Surrogate-model predictions

[ML-r2SCAN+rVV10] V3Si(100) [Pm-3n]/Tc(10-10) [P6_3/mmc] interface: work per unit area to separate the interface into two free surfaces = 5 J m⁻²